ML-r²SCAN+rVV10 and r²SCAN gives Zr2Ag2Bi2As2Se2S3 [I2_12_12_1, No. 24] an electron-polaron mass m_pol of 0.41 m_e.